# Estimates from a network trained on simulations for materials that may not exist

Crystal  Theory  Remark  Effective metal work function [eV]
Au₃Ni electrode on amorphous HfO₂  ML-DFT-r2SCAN  a learned potential made the glass; this method failed a lab check  4.70
Zr₃Sr electrode on amorphous SiO₂  ML-DFT-r2SCAN  a learned potential made the glass; this method failed a lab check  2.89
crystalline AgCd electrode on amorphous ZrO₂, interfacial oxygen 4.5 nm⁻²  ML-DFT-r2SCAN  a learned potential made the glass; this method failed a lab check  5.28
Hf₃Be electrode on amorphous SiO₂  ML-DFT-r2SCAN  a learned potential made the glass; this method failed a lab check  3.69
largely disordered Lu electrode on amorphous HfSiO₄  ML-DFT-r2SCAN  a learned potential made the glass; this method failed a lab check  3.64
crystalline HfAlC2 on amorphous Al2O3 with 7 O/nm² between them  ML-DFT-r2SCAN  a learned potential made the glass; this method failed a lab check  4.69
crystalline YTaN₂ electrode on amorphous HfO₂  ML-DFT-r2SCAN  a learned potential made the glass; this method failed a lab check  3.60
AlSb electrode on amorphous SiO₂  ML-DFT-r2SCAN  a learned potential made the glass; this method failed a lab check  3.83